## ordered Zn0.75Hg0.25Te (R3m), Te_{i}
ML-r2SCAN with HSE06 band edges results
remark: further charges may be stable
ε(0/+) − Ev: 0.2 eV